Estimated by a model fitted to DFT

Pd(001) on Zr-ended CaZrO3(010) (orthorhombic perovskite structure) by ML-r2SCAN+rVV10 (remark: this method failed a lab check: a work of adhesion's change between two substrates) → work of separation 1.6 J/m²
InGaN₂(100) [wurtzite (11-20)] grown on BaCu₂O₂(001) by ML-r2SCAN+rVV10 → work of separation 2.3 J/m²
LaCuO₃(101̄4) grown on MgF₂(100) by ML-r2SCAN+rVV10 (remark: this method failed a lab check: work of separation) → work of separation 1.2 J/m²
IrO₂(100) grown on CaMg₂N₂(0001) by ML-r2SCAN+rVV10 (remark: this method failed a lab check: work of separation) → work of separation 1.8 J/m²